Predictions of a model fitted to DFT (not first-principles results)

ML-r2SCAN run on amorphous Al58Nb26Si16 oxide (remark: a learned potential made the glass) finished: static relative permittivity = 10.2
ML-r2SCAN+rVV10 run on Cd2H16C9Br6N6 (P-3, trigonal) finished: effective mass of holes = 3.3 m₀
ML-HSE06 run on Ho3Tm9Bi4O24 (Ia-3, cubic) (remark: 4f levels left out) finished: predicted bandgap energy = 3.84 eV
ML-r2SCAN run on non-crystalline Ta2O5-SnO2-HfO2 (29.9 mol% Ta2O5 and 27.3 mol% HfO2, balance SnO2) (remark: a learned potential made the glass) finished: static relative permittivity = 16.6
ML-r2SCAN+rVV10 run on P63/mmc Ti2AlN(0001) grown on P63/mmc chromium antimonide (10-10) (remark: this method failed a lab check) finished: interfacial work of separation = 3.23 J m-2
ML-r2SCAN+rVV10 with HSE06 band edges run on Fm-3m iridium(100)/Fm-3m argon(110) stack (remark: this method failed a lab check) finished: electron barrier height = 4.47 eV
ML-r2SCAN with hybrid band edges run on a-Hf0.5Mg0.5O0.91N0.39/SiGe heterojunction (remark: a learned potential made the glass; this method failed a lab check) finished: CBO (Hf0.5Mg0.5O0.91N0.39 − SiGe) = 1.65 eV
ML-r2SCAN run on a-Co52B37Ga11 (remark: a learned potential made the glass) finished: mass density = 7.70 g/cm^3